ML estimates for materials that may not exist:

Crystal & Space group & Theory & Remark & Result \\
\hline
1L α-In$_2$Se$_3$ (tetrahedral In down)/In(101) interface & - & ML-r²SCAN+rVV10 with HSE06 band edges & this method failed a lab check & n-type Schottky barrier 0.2 eV \\
monoclinic Rb$_2$Na$_2$Sm$_4$Nb$_2$O$_{13}$ & C2/c & ML-r²SCAN & - & average electron effective mass 6 mₑ \\